To the reader: each result here is what a machine-learned model estimates the named functional would give, not a calculation or measurement. Some random noise has been added.

Method: estimated DFT-HSE06; property: binding energy (positive if they attract) (between neutral defects); structure: a defect pair of a manganese interstitial defect and a tantalum interstitial defect in zincblende Si0.5Ge0.5 (modeled as an ordered alloy); value: 1.34 eV.
Q: What is the estimated DFT-HSE06 pair binding energy (neutral pair from neutral constituents, > 0 is attractive) for Zr on Ge's site next to interstitial Li in diamond-cubic Ge (Fd-3m)? A: about 1.2 eV.
With estimated DFT-HSE06, the binding energy (positive if they attract) (between neutral defects) for the complex formed by indium at a substitutional site and gallium at a substitutional site in Si is 0.1 eV.
Estimated DFT-HSE06 pair binding energy (isolated defects minus complex) for neutral defects for the C_Si-Zr_i complex in diamond cubic elemental silicon (Fd-3m, cubic): 0.3 eV.
Our estimated DFT-HSE06 estimate of the E_bind (neutral defects, > 0 is attractive) for a pair made of Bi at the Ge position and an Al interstitial in zinc-blende SiGe (chemically ordered alloy) is about 0.5 eV.
The entry for a Co interstitial paired with Ge-site Pd in zinc blende SiGe (F-43m, atomically ordered alloy) records the estimated DFT-HSE06 binding energy (positive if they attract) (between neutral defects) as 1.79 eV.
Next is a complex of a substitutional Bi atom and a F interstitial (Bi_Ge–F_i) in α-Ge, where estimated DFT-HSE06 puts the Eb (positive = bound) for neutral pair from neutral constituents at 1.7 eV.
The estimated DFT-HSE06 data give the binding energy (positive if bound) for neutral defects for a nearest-neighbor Au_Si–Hf_Si pair in silicon-I as 1.1 eV.
